Properties predicted by machine learning for materials that may not exist (not first-principles results).

We ran an ML model of a dielectric-dependent hybrid+SOC on BaTiO3/PbTiO3 on Sr0.5Ca0.5Zr0.75Ti0.25O3(001) (remark: this method failed a lab check) and found that its Ec(PbTiO₃) - Ec(BaTiO₃) is 0.07 eV. When the BaZrO₃/CaTiO₃ heterojunction, pseudomorphic on LaScO₃(001) is calculated with an ML model of a dielectric-dependent hybrid+SOC (remark: this method failed a lab check), the Ec(CaTiO₃) - Ec(BaZrO₃) is -1.15 eV. We ran an ML model of a dielectric-dependent hybrid+SOC on NaTaO3/YAlO3 on SrTiO3(001) (remark: this method failed a lab check) and found that its Ec(YAlO₃) - Ec(NaTaO₃) is 2.71 eV. We ran an ML model of a dielectric-dependent hybrid+SOC on the NaNbO₃/Sr₀.₅Ba₀.₅TiO₃ heterojunction, pseudomorphic on Ca₀.₅Pb₀.₅Zr₀.₅Ge₀.₅O₃(001) (remark: this method failed a lab check) and found that its Ec(Ba₀.₅Sr₀.₅TiO₃) - Ec(NaNbO₃) is 0.24 eV. We ran an ML model of a dielectric-dependent hybrid+SOC on CaSnO3/BaSn0.25Ti0.75O3 on CaTiO3(001) (remark: this method failed a lab check) and found that its Ec(BaSn₀.₂₅Ti₀.₇₅O₃) - Ec(CaSnO₃) is -1.01 eV. When the BaTi₀.₂₅Zr₀.₇₅O₃/Pb₀.₅Sr₀.₅SnO₃ heterojunction, pseudomorphic on NdScO₃(001) is calculated with an ML model of a dielectric-dependent hybrid+SOC (remark: this method failed a lab check), the Ec(Sr₀.₅Pb₀.₅SnO₃) - Ec(BaZr₀.₇₅Ti₀.₂₅O₃) is -0.41 eV. We ran an ML model of a dielectric-dependent hybrid+SOC on the β-Ga₁.₅Al₀.₅O₃/β-AlGa₀.₅In₀.₅O₃ heterojunction, pseudomorphic on β-Ga₂O₃(2̄01) (remark: this method failed a lab check) and found that its Ec(β-AlIn₀.₅Ga₀.₅O₃) - Ec(β-Al₀.₅Ga₁.₅O₃) is -0.04 eV. When the SrSn₀.₇₅Zr₀.₂₅O₃/AgTaO₃ heterojunction, pseudomorphic on LSAT(001) is calculated with an ML model of a dielectric-dependent hybrid+SOC (remark: this method failed a lab check), the Ec(AgTaO₃) - Ec(SrZr₀.₂₅Sn₀.₇₅O₃) is -1.41 eV.